Every entry in this file is a machine-learned estimate of what the listed functional would return, not a calculated or measured result. Some random noise has been added.

For reference, the ML-DFT (r2SCAN) best-site segregation energy for an extra boron atom between lattice sites at the interface that Si(111) forms with Zr5Si3 (Mn5Si3 type) (remark: an idealized interface) is -5.6 eV.
In this work, the solute segregation energy (energy with the dopant at its preferred interface site less that with it in the semiconductor) for the titanium interstitial at the buried interface of In-covered SiGe(001) (remark: an idealized interface) at the ML-DFT (r2SCAN) level is -1.3 eV.
With the ML-DFT (r2SCAN) functional, the best-site segregation energy for an interstitial oxygen atom at the interface of Pt3In on Si(110) (remark: an idealized interface) works out to -0.24 eV.
ML-DFT (r2SCAN) puts the minimum segregation energy (interface minus semiconductor interior, at the most favourable site) for an extra chromium atom between lattice sites at the interface of Si(001) with an overlayer of Pd3B (relaxed from COD 1511295) (remark: an idealized interface) at -2.4 eV.
ML-DFT (r2SCAN) | an interface between PtTe2 (relaxed from COD 1537197) and Si(110) containing the C_Si substitutional defect (remark: an idealized interface) | interfacial dopant segregation energy | 0.3 eV
